ML estimates for real and hypothetical materials (not calculations).

Mo-Ni compound Mo4Ni3 (P6/mmm), (30-31) surface / ML-r²SCAN / work function 4.47 eV